Estimated by a model fitted to DFT

With ML-predicted HSE06, we obtain for titanium in place of one gallium atom paired with interstitial fluorine in InGaZnO4 (P2/m) (an ordered alloy) a binding energy for all-neutral constituents of 2.72 eV.
Calculations on a complex of aluminum replacing a carbon atom and a N_Si substitution in 4H-SiC with ML-HSE06 yield a binding energy, neutral complex from neutral partners of 3.46 eV.
Calculations on a complex of Se substituting for N and one La atom in place of a host Al atom at nearest-neighbour separation in 2H-AlN with ML-estimated HSE06 yield a E_B (neutral) of 0.36 eV.
Calculations on As on Mo's site next to interstitial H in 2H-MoS2 (P63/mmc) with ML-HSE06 yield a charge-conserving binding energy for As_Mo(-1) + H_i(+1) → As_Mo–H_i(0) of 1.22 eV.
Calculations on Sr on Zr's site next to W on Hf's site in Hf0.5Zr0.5O2 in hafnia's polar orthorhombic form, with Hf and Zr in alternate (001) planes with ML-predicted HSE06 yield a binding energy (positive if they attract) (Fermi level at the host's own trapped hole's level) of -0.14 eV.
With estimated HSE06, we obtain for the Ag_Si-N_Si complex in diamond cubic Si a binding energy (attraction positive) for Ag_Si(0) + N_Si(0) → Ag_Si–N_Si(0) of 1.88 eV.
With ML-HSE06, we obtain for a complex of Se in place of one O atom and interstitial Ga in β-Ga2O3 an energy gain upon Se_O(0) + Ga_i(+3) → Se_O–Ga_i(+3) of 0.37 eV.
With ML-HSE06, we obtain for the nearest-neighbour pair of interstitial F and a single Cu interstitial in h-BN (P63/mmc) a complex binding energy with E_F at the conduction band's bottom of -0.13 eV.
With ML-predicted HSE06, we obtain for the 1NN complex of the Zn interstitial with a single Mo atom replacing Zn in B4 ZnO a binding energy (positive if they attract) (Mo_Zn(+2) + Zn_i(+2) → Mo_Zn–Zn_i(+4)) of -1.7 eV.
With ML-predicted HSE06, we obtain for the O interstitial paired with Se at a site normally held by N at nearest-neighbour distance in orthorhombic Si2N2O a binding energy (positive if they attract) (Se_N(+1) + O_i(-1) → Se_N–O_i(0)) of 1.62 eV.
Calculations on a complex of substitutional N on the Ga sublattice and a N vacancy in wurtzite GaN with ML-estimated HSE06 yield a Fermi-level-dependent binding energy at mid-gap of 1.66 eV.
Calculations on an extra Co atom between lattice sites paired with Mg on the Hf sublattice at nearest-neighbour distance in monoclinic HfO2 with ML-HSE06 yield an energy lowering upon pairing, Mg_Hf(-2) + Co_i(+2) → Mg_Hf–Co_i(0) of 1.8 eV.
With surrogate HSE06, we obtain for Ge at a site normally held by Al directly beside the Sc-on-Al substitution in θ-Al2O3 a neutral-state association energy of 0.15 eV.
Calculations on the Lu_Si-Li_i pair in alpha-quartz SiO2 (P3221) with estimated HSE06 yield a binding energy (Fermi level at the conduction band's bottom) of 0.12 eV.
With surrogate HSE06, we obtain for the V_Sn-Li_i pair in rutile SnO2 (P42/mnm) a defect-pair binding energy for v_Sn(-4) + Li_i(+1) → v_Sn–Li_i(-3) of 3.73 eV.
Calculations on the N_F-N_i pair in CaF2 (Fm-3m) with ML-HSE06 yield a charge-neutral pair binding energy of 2.9 eV.
With ML-estimated HSE06, we obtain for interstitial Cr next to interstitial vanadium (V, which isn't a vacancy) in 2H-WS2 (P63/mmc) an Eb (energy released on pairing) for Cr(i)^+ + vanadium(i)^0 ⇌ (Cr(i)-vanadium(i))^+ of 1.1 eV.
Calculations on the Ce_O-Sr_Ce pair in cubic CeO2 with ML-predicted HSE06 yield a binding energy for Ce_O(+3) + Sr_Ce(-2) → Ce_O–Sr_Ce(+1) of 1.61 eV.
Calculations on As on In's site next to As on O's site in bixbyite In2O3 with ML-estimated HSE06 yield a binding energy associated with As_In(+2) + As_O(+1) → As_In–As_O(+3) of 0.8 eV.
Calculations on an extra, interstitial Cl atom beside substitutional Ca on the Ti sublattice in anatase (TiO2) with ML-HSE06 yield a charge-neutral pair binding energy of 1.98 eV.
With ML-HSE06, we obtain for the Ca_Si-P_Si complex in β-Si3N4 a binding energy (positive if they attract) (Ca_Si(-1) + P_Si(+1) → Ca_Si–P_Si(0)) of 1.26 eV.
With surrogate HSE06, we obtain for B on Si's site next to interstitial Cl in hafnon, HfSiO4 a reaction energy gain for B_Si(-1) + Cl_i(0) → B_Si–Cl_i(-1) of 0.89 eV.
With ML-predicted HSE06, we obtain for a nearest-neighbor pair of a F_i interstitial and B at a C site in diamond a binding energy (positive if they attract) (Fermi level at mid-gap) of -1.4 eV.
With ML-HSE06, we obtain for the nearest-neighbour pair of C substituting for Mg and S occupying one O site in periclase (MgO) a binding energy associated with C_Mg(+2) + S_O(0) → C_Mg–S_O(+2) of 1.82 eV.